Estimates from a network trained on simulations for real and hypothetical materials

With ML-r2SCAN, we obtain for the (01$\bar{1}$5) surface of Lu$_3$BiO$_6$ (lutetium bismuth oxide) (R$\bar{3}$) (from the bulk band edges) an IP of 4.52 eV.
With ML-HSE06, we obtain for a Zn$_2$GeCN$_4$(10$\bar{1}$) slab (P2$_1$) (from the bulk band edges) an IP of 6.67 eV.
With ML-HSE06, we obtain for the (02-21) surface of Si3NiGeO8 (R-3m) (from the bulk band edges) an IP of 7.51 eV.
Calculations on a MnAs$_2$O$_6$(10$\bar{1}$1) slab (P$\bar{3}$1m) (from the bulk band edges) with ML-r2SCAN+U yield an IP of 7.67 eV.
Calculations on the (100) surface of Cs$_2$Mg$_2$FeH$_8$ (cesium magnesium iron hydride) (Pbam) (from the bulk band edges) with ML-r2SCAN yield an IP of 3.37 eV.
Calculations on a Bi$_3$O$_4$F(100) slab (P2/c) (from the bulk band edges) with ML-HSE06 yield an IP of 6.22 eV.
Calculations on a Cs$_2$Po$_3$RuBr$_{15}$(11$\bar{2}$6) slab (R3c) (from the bulk band edges) with ML-r2SCAN+rVV10 yield an IP of 6.05 eV.
Calculations on the (01$\bar{1}$1) surface of FeAl$_2$F$_9$ (iron aluminum fluoride) (P$\bar{3}$m1) (from the bulk band edges) with ML-HSE06 yield an IP of 12.06 eV.
With ML-r2SCAN, we obtain for the (011) surface of BaLaAlO$_4$ (barium lanthanum aluminum oxide) (P2$_1$/m) (from the bulk band edges) an IP of 4.48 eV.
With ML-r2SCAN, we obtain for the (010) surface of Li$_2$Ga$_6$WO$_{13}$ (lithium gallium tungsten oxide) (Pmn2$_1$) (from the bulk band edges) an IP of 7.54 eV.
Calculations on the (101) surface of KVO2(OH)2 (Fdd2) (from the bulk band edges) with ML-HSE06 yield an IP of 7.84 eV.
Calculations on the (0001) surface of BaZn$_2$As$_2$ (barium zinc arsenide) (P$\bar{3}$m1) (from the bulk band edges) with ML-r2SCAN yield an IP of 4.63 eV.
With ML-r2SCAN, we obtain for a bismuth ferrite(110) slab (Pna2$_1$) (from the bulk band edges) an IP of 5.65 eV.
Calculations on the (100) surface of Cu2ZnSiTe2Se2 (C2) (from the bulk band edges) with ML-HSE06 yield an IP of 4.94 eV.
Calculations on a silver thiophosphate(100) slab (P$\bar{4}$2$_1$c) (from the bulk band edges) with ML-r2SCAN yield an IP of 5.69 eV.
With ML-HSE06, we obtain for the (100) surface of NiSc$_2$O$_4$ (nickel scandium oxide) (P4$_1$22) (from the bulk band edges) an IP of 6.13 eV.
With ML-r2SCAN, we obtain for a Lu$_4$Nb$_3$PO$_{16}$(10$\bar{1}$4) slab (R$\bar{3}$c) (from the bulk band edges) an IP of 7.33 eV.
With ML-r2SCAN, we obtain for a calcium thiogallate(130) slab (Fddd) (from the bulk band edges) an IP of 6.39 eV.
Calculations on a ZnInAl$_4$As$_5$Te(010) slab (Pmn2$_1$) (from the bulk band edges) with ML-HSE06 yield an IP of 5.39 eV.
Calculations on a RbKNaTlF$_6$(102) slab (P2$_1$) (from the bulk band edges) with ML-HSE06 yield an IP of 8.90 eV.
Calculations on the (100) surface of RbZnAlAs$_2$ (rubidium zinc aluminum arsenide) (Cmme) (from the bulk band edges) with ML-r2SCAN yield an IP of 3.21 eV.
Calculations on a ZnNiP$_2$S$_6$(001) slab (P2$_1$) (from the bulk band edges) with ML-HSE06 yield an IP of 6.90 eV.
With ML-r2SCAN, we obtain for the (010) surface of CsH2PO2 (P-1) (from the bulk band edges) an IP of 5.78 eV.
With ML-r2SCAN+rVV10, we obtain for a K$_4$Nb$_2$Ga$_2$Ag$_2$S$_{11}$(3$\bar{1}$$\bar{2}$1) slab (R$\bar{3}$) (from the bulk band edges) an IP of 5.22 eV.